Learned estimates of DFT results for real and hypothetical materials.

Task: estimate the ML-HSE06 + spin-orbit coupling result for InGaAs (In content 50%)/AlAs, strained to In0.5625Al0.4375As (001).
Answer: predicted band gap Eg of AlAs 1.6 eV

Q: What does ML-r2SCAN meta-GGA give for the Sr-Ag-Au-Al compound Sr2AgAu4Al3 (P-4m2)?
A: The small-sphere absorption in water over the 400–700 nm range is 26 μm²/μm³.

Task: estimate the ML-r2SCAN meta-GGA result for the Al-Ni-Pd-Pt compound AlNi4Pd2Pt (P2/m).
Answer: spin polarization ratio at the Fermi level -62 %

Q: What does ML-r2SCAN meta-GGA give for the Mg-In compound MgIn7 (Fm-3m)?
A: The interband ε2 at 3 eV is 3.7.